Crystal; Symmetry; System; Theory; Median group speed of heat-conducting phonon modes [km s⁻¹]
tetragonal CdSiN2; I-42d, #122; temperature: 300 K; ML-r2SCAN meta-GGA; 3.71